| crystal | space group | system | functional | remark | result |
|---|---|---|---|---|---|
| C6H3CsN2O6 | P-1 | - | ML-DFT (r2SCAN) | - | electronic permittivity by r2SCAN 2.9 |
| monolayer ZrSe2 in contact with Rh(100) | - | - | ML-r²SCAN+rVV10 with HSE06 band edges | this method failed a lab check | electron barrier 0.4 eV |
| Mn6In2O9 | P-31m | O vacancy, defect formation energy minimized over growth conditions | ML-r²SCAN with HSE06 band edges | further charges may be stable | formation energy with Fermi level in mid gap 0.9 eV |
| amorphous Ag85Al15 oxide | - | - | ML-DFT (r2SCAN) | a learned potential made the glass | static dielectric constant 16 |